formula  method  remark  gate electrode EWF [eV]
AlCd on amorphous ZrO2  ML-r²SCAN  a learned potential made the glass; this method failed a lab check  3.63
interface between Au3Ga and a-HfO2  ML-r²SCAN  a learned potential made the glass; this method failed a lab check  4.23
interface between Lu and a-ZrO2, with 4.5 O/nm² at the interface  ML-r²SCAN  a learned potential made the glass; this method failed a lab check  3.49
interface between MnPd and a-HfO2  ML-r²SCAN  a learned potential made the glass; this method failed a lab check  4.39
interface between Nb3Ba and a-SiO2  ML-r²SCAN  a learned potential made the glass; this method failed a lab check  2.89
largely disordered NbTi on amorphous HfO2 with 2 O/nm² between them  ML-r²SCAN  a learned potential made the glass; this method failed a lab check  3.67
interface between CdRe and a-HfO2  ML-r²SCAN  a learned potential made the glass; this method failed a lab check  3.81
interface between AlOs and a-SiO2  ML-r²SCAN  a learned potential made the glass; this method failed a lab check  4.02